Learned estimates of DFT results (not simulated directly)

| Compound | Space group | Theory | Predicted band gap [eV] |
|---|---|---|---|
| cubic Sc$_3$AlO | Pm$\bar{3}$m, no. 221 | ML-HSE | 0.00 |